Surrogate-model predictions

## silicon, interstitial F next to interstitial Li
estimated HSE06 results
remark: shallow levels aren't counted
transition level above valence band (+2/0): 0.29 eV

## wurtzite GaN, Cd replacing a Ga atom next to Ga in place of one N atom
surrogate HSE06 results
remark: shallow levels aren't counted
transition level above valence band (+3/+1): 1.44 eV

## alpha-quartz SiO2 (P3221), interstitial Be next to interstitial Si
ML-predicted HSE06 results
remark: shallow levels aren't counted
transition level above valence band (0/-1): 6.65 eV

## rutile TiO2 (P42/mnm), 1NN complex of one Al atom in place of a host Ti atom with the Na-on-Ti substitution
ML-HSE06 results
remark: shallow levels aren't counted
thermodynamic -1/-2 level above the valence band: 0.55 eV

## monoclinic ZrO2, Zr vacancy next to N at a site normally held by O
estimated HSE06 results
remark: shallow levels aren't counted
+4/+3 ionization level above the VBM: 0.42 eV

## zinc-blende InP, Mg-on-In substitution and the As-on-In substitution side by side
surrogate HSE06 results
remark: shallow levels aren't counted
0/-1 level, VBM-referenced: 1.15 eV

## α-Al2O3, interstitial K next to interstitial K
ML-HSE06 results
remark: shallow levels aren't counted
position of the +2/0 level above the VBM: 6.97 eV

## cubic CaF2, Se-on-F substitution and the H interstitial on neighbouring sites
ML-estimated HSE06 results
remark: shallow levels aren't counted
ε(0/-2) above the valence band maximum: 7.31 eV

## zinc-blende GaAs (F-43m), B_Ga substitution paired with a Ni_Ga substitution
estimated HSE06 results
remark: shallow levels aren't counted
energy of the 0/-1 transition above the valence band top: 0.18 eV

## Hf0.5Zr0.5O2 in hafnia's polar orthorhombic form, with Hf and Zr in alternate (001) planes, first-neighbour pair formed by Sr substituting for Hf and In at a site normally held by Zr
ML-HSE06 results
remark: shallow levels aren't counted
ε(+2/+1) above the valence band maximum: 0.39 eV

## bixbyite Y2O3, Al_Y-Co_i complex
ML-predicted HSE06 results
remark: shallow levels aren't counted
transition level above valence band (+1/0): 4.25 eV

## cubic BN, nearest-neighbour configuration of substitutional O on the N site and one Li atom in an interstitial position
ML-predicted HSE06 results
remark: shallow levels aren't counted
+1/0 level relative to the VBM: 3.64 eV